Estimated by a model fitted to DFT

V<sub>3</sub>B<sub>2</sub>(201) [P4/mbm]/CaGeN<sub>2</sub>(001) [I-42d]; surrogate r2SCAN+rVV10 (remark: this method failed a lab check: work of separation); work of separation per unit area: 3.1 J m-2
ZnSe(110) [F-43m]/Ga<sub>2</sub>AsP(100) [P-4m2] [zincblende (110)]; surrogate r2SCAN+rVV10; work of separation per unit area: 1.5 J m-2
Fd-3m Bi2Ru2O7(110) on R-3m CdCN2(01-12); surrogate r2SCAN+rVV10 (remark: this method failed a lab check: work of separation); work of separation per unit area: 1.3 J m-2
I-4 Ni3P(100) on P21/c Co2Al9(001); surrogate r2SCAN+rVV10; work of separation per unit area: 3.4 J m-2
P63/mmc Dy(10-10) on P63/mmc MoTe2(0001); surrogate r2SCAN+rVV10 (remark: this method failed a lab check: work of separation); work of separation per unit area: 1.4 J m-2
Pd(110) [Fm-3m]/Ti<sub>2</sub>C(110) [Fd-3m]; surrogate r2SCAN+rVV10; work of separation per unit area: 5.7 J m-2
Ba<sub>2</sub>ZnN<sub>2</sub>(001) [I4/mmm]/KAuO<sub>2</sub>(010) [Pmmm]; surrogate r2SCAN+rVV10; work of separation per unit area: 0.5 J m-2
Co<sub>2</sub>Si(100) [Pnma]/Ti<sub>5</sub>Se<sub>4</sub>(110) [I4/m]; surrogate r2SCAN+rVV10; work of separation per unit area: 3 J m-2
FeNi<sub>3</sub>(110) [Pm-3m]/GeO<sub>2</sub>(10-11) [P3<sub>1</sub>21]; surrogate r2SCAN+rVV10 (remark: this method failed a lab check: work of separation); work of separation per unit area: 2 J m-2
YAg(100) [Pm-3m]/Ti<sub>5</sub>Te<sub>4</sub>(110) [I4/m]; surrogate r2SCAN+rVV10; work of separation per unit area: 1.8 J m-2
Cu(110) [Fm-3m]/Bi<sub>3</sub>Se<sub>4</sub>(0001) [R-3m]; surrogate r2SCAN+rVV10; work of separation per unit area: 1.6 J m-2
Cs<sub>2</sub>P<sub>3</sub>(100) [Fmmm]/Sr<sub>2</sub>Si(100) [Pnma]; surrogate r2SCAN+rVV10; work of separation per unit area: 0.4 J m-2
NbN(10-10) [P-6m2]/NiO(100) [Fm-3m]; surrogate r2SCAN+rVV10 (remark: this method failed a lab check: work of separation); work of separation per unit area: 2.5 J m-2
Co<sub>2</sub>MnGa(100) [Fm-3m]/WSe<sub>2</sub>(0001) [P6<sub>3</sub>/mmc]; surrogate r2SCAN+rVV10 (remark: this method failed a lab check: work of separation); work of separation per unit area: 1.2 J m-2
I4mm BaSrTi2O6(100) [perovskite (110)] on Pnma GdScO3(100); surrogate r2SCAN+rVV10; work of separation per unit area: 2.8 J m-2
FeSe<sub>2</sub>(001) [Pnnm]/TiO<sub>2</sub>(100) [P4<sub>2</sub>/mnm]; surrogate r2SCAN+rVV10; work of separation per unit area: 0.4 J m-2